Cu2ZnSiSe3S (Cm), (221) surface | ML-r²SCAN | surface energy: 0.48 J/m²
AlCaSr₂O₄F (Fmmm, orthorhombic), (111) surface | ML-r²SCAN | surface energy: 1.06 J/m²
InSr₂Sb₂F (P2₁2₁2₁, orthorhombic), (011) surface | ML-r²SCAN+rVV10 | surface energy: 0.66 J/m²
CrGa₃₅As₃₆ (Cm, monoclinic), (110) surface | ML-r²SCAN | surface energy: 0.75 J/m²
ordered ZnSe₀.₈₇₅S₀.₁₂₅ (F-43m, cubic), (100) surface | ML-r²SCAN | surface energy: 0.60 J/m²
Rb3AsTeS3 (Pnma), (010) surface | ML-r²SCAN | surface energy: 0.18 J/m²
SiHf3N2 (P63/mmc), (10-12) surface | ML-r²SCAN | surface energy: 1.92 J/m²
Gd2MgSi2 (R-3m), (01-18) surface | ML-r²SCAN | surface energy: 1.15 J/m²
FeLiSi₂ (Fm-3m, cubic), (311) surface | ML-DFT-LDA | surface energy: 1.13 J/m²
CdPtMg (P6₃/mmc, hexagonal), (10-12) surface | ML-r²SCAN | surface energy: 1.01 J/m²
Pd2TiIn (P4/mmm), (101) surface | ML-r²SCAN | surface energy: 1.48 J/m²
MgLiSb (F-43m, cubic), (211) surface | ML-r²SCAN+rVV10 | surface energy: 0.81 J/m²
Zr3Ta2Nb3 (P63/mcm), (10-12) surface | ML-r²SCAN | surface energy: 2.09 J/m²
Cs₅SiBiAs₂ (I222, orthorhombic), (100) surface | ML-r²SCAN | surface energy: 0.16 J/m²
Tl2TiSi3O9 (P63/m), (21-30) surface | ML-r²SCAN | surface energy: 0.88 J/m²
TlNa₅S₄ (P2₁/m, monoclinic), (001) surface | ML-r²SCAN | surface energy: 0.30 J/m²